# ML estimates for known or invented materials (not first-principles results)

With ML-r²SCAN+rVV10, we obtain for the strontium(111)–yttrium diboride (10−11) interface an interlayer distance at the interface of 2.52 Å. Calculations on V5GaTe2 (I4/mcm) with ML-r²SCAN yield a cohesive energy of 4.15 eV atom⁻¹. With ML-r²SCAN, we obtain for Cr5Fe3CuTe16 (P2/m) a magnitude of the spin polarisation of the Fermi-level density of states of 5.0 %. Calculations on Ag2TaNbO6 (P2_12_12) with ML-r²SCAN with spin–orbit coupling yield a magnitude of the conduction-band spin splitting of 1.2 meV. With ML-r²SCAN+U shifted to the HSE06 gap, we obtain for Cu6MoO8 (Pm-3) an index of refraction at 589 nm of 2.94. Calculations on GaMnAg6 (P4/mmm) with ML-r²SCAN yield an elastic stiffness constant C44 of 49.1 GPa. With ML-r²SCAN+rVV10, we obtain for Ge2Bi4S5O5 (R32) a phonon free energy at 200 K of 23.1 meV/atom. Calculations on K2Li4BiSb (Pmm2) with ML-r²SCAN+rVV10 yield a linear pressure coefficient of Eg of 129 meV/GPa.